{"compound": "In7GaO12", "space_group": "C2/c", "system": "Au on In's site", "method": "ML-r²SCAN with HSE06 band edges", "remark": "further charges may be stable", "(0/−) level relative to the valence band maximum [eV]": 2.36}
{"compound": "K3Gd3Os2O2F18", "space_group": "P-1, triclinic", "system": "hafnium incorporated on the gadolinium sublattice (HfGd)", "method": "ML-r²SCAN with HSE06 band edges", "remark": "further charges may be stable", "(0/−) level relative to the valence band maximum [eV]": 3.53}
{"compound": "barium scandium phosphide Ba3Sc2P4", "space_group": "C2/c, monoclinic", "system": "magnesium incorporated on the scandium sublattice (MgSc)", "method": "ML-HSE06 hybrid DFT", "remark": "further charges may be stable", "(0/−) level relative to the valence band maximum [eV]": 0.24}
{"compound": "potassium aluminate", "space_group": "R-3m, rhombohedral", "system": "vacancy on the oxygen sublattice (VO)", "method": "ML-r²SCAN with HSE06 band edges", "remark": "further charges may be stable", "(0/−) level relative to the valence band maximum [eV]": 6.05}
{"compound": "ZnIn2Ge3As2P4", "space_group": "P312", "system": "P on Ge's site", "method": "ML-r²SCAN with HSE06 band edges", "remark": "further charges may be stable", "(0/−) level relative to the valence band maximum [eV]": 0.90}
{"compound": "Ca5Cr2HgBr2O10", "space_group": "P-1, triclinic", "system": "nitrogen incorporated on the oxygen sublattice (NO)", "method": "ML-HSE06 hybrid DFT", "remark": "further charges may be stable", "(0/−) level relative to the valence band maximum [eV]": 1.19}
{"compound": "PdP2", "space_group": "C2/c", "system": "Si on P's site", "method": "ML-r²SCAN with HSE06 band edges", "remark": "further charges may be stable", "(0/−) level relative to the valence band maximum [eV]": 0.00}
{"compound": "platinum tetrafluoride", "space_group": "Fdd2, orthorhombic", "system": "oxygen incorporated on the fluorine sublattice (OF)", "method": "ML-DD-RSH-CAM", "remark": "further charges may be stable", "(0/−) level relative to the valence band maximum [eV]": 4.41}
{"compound": "KSbS3", "space_group": "Pnma", "system": "Mg on Sb's site", "method": "ML-r²SCAN+rVV10 with HSE06 band edges", "remark": "further charges may be stable", "(0/−) level relative to the valence band maximum [eV]": 0.68}
{"compound": "C14H19NO3", "space_group": "C2/m, monoclinic", "system": "vacancy on the nitrogen sublattice (VN)", "method": "ML-HSE06 hybrid DFT", "remark": "further charges may be stable", "(0/−) level relative to the valence band maximum [eV]": 3.40}
{"compound": "Zn2SeS", "space_group": "P3m1", "system": "S on Zn's site", "method": "ML-HSE06 hybrid DFT", "remark": "further charges may be stable", "(0/−) level relative to the valence band maximum [eV]": 1.53}
{"compound": "barium indium oxide Ba8In8O19", "space_group": "Cm, monoclinic", "system": "nitrogen incorporated on the oxygen sublattice (NO)", "method": "ML-HSE06 hybrid DFT", "remark": "further charges may be stable", "(0/−) level relative to the valence band maximum [eV]": 1.33}